TbIn2C2 (space group P-3m1) / ML-r²SCAN / shear modulus: 52 GPa
GeSb4O7 (space group P-3m1) / ML-r²SCAN / shear modulus: 14 GPa
Nd3Np6Se15S2 (space group P-3) / ML-r²SCAN+D4 / shear modulus: 33 GPa
CaBi2O4 (space group Fd-3m) / ML-r²SCAN / shear modulus: 21 GPa